Formula  Space group  System  Functional  Remark  Result
Ge channel with an a-Ba₂La₂O₅ dielectric  -  -  ML-r2SCAN with hybrid band edges  a learned potential made the glass; this method failed a lab check  electron barrier from Ge into Ba₂La₂O₅ 2.12 eV
thallium iron bismuth hydride (TlFe₂Bi₆H₂)  No. 147  -  ML-DFT-HSE06  -  predicted Eg 0.00 eV
Ti₃Mn₉V₃Co₈Sn₁₃  No. 82  -  ML-DFT-r2SCAN  -  enthalpy of formation -0.15 eV/atom
potassium tungsten telluride (KW₃Te₃)  No. 62  (101) surface plane  ML-r2SCAN+rVV10  -  surface energy 0.30 J/m²
GeS₂ (germanium disulfide)  No. 122  Ni dopant on a Ge site  ML-r2SCAN+rVV10 with HSE06 band edges  further charges may be stable  transition level ε(0/-1) measured from the VBM 1.25 eV
cubic AlAs(110) on CrB-type NiB(111)  -  -  ML-r2SCAN+rVV10  this method failed a lab check  ideal work of separation 1.58 J/m²
L10 MnPt(110) on orthorhombic AuSn₄(001)  -  -  ML-r2SCAN+rVV10  this method failed a lab check  ideal work of separation 2.35 J/m²
Zn₄PS₂Cl (001)  No. 121  -  ML-r2SCAN+D4  -  E_vac − E_VBM 6.14 eV
a-W-O-N (N/(N+O) = 0.39)  -  -  ML-r2SCAN+rVV10  a learned potential made the glass  mass density (ρ) 7.66 g/cm^3
barium tantalum oxide (Ba₃Ta₂O₇)  No. 65  -  ML-r2SCAN+rVV10  -  enthalpy of formation -3.14 eV/atom
CaNb2O4  Pbcm  Nb and Ca on each other's sites, charge: 0  ML-DFT-r2SCAN  -  site-exchange energy for two neighboring atoms 6.88 eV
SnGeO₄  No. 65  Tm dopant on a Sn site  ML-r2SCAN with HSE06 band edges  further charges may be stable; 4f levels left out  transition level ε(0/-1) measured from the VBM 0.82 eV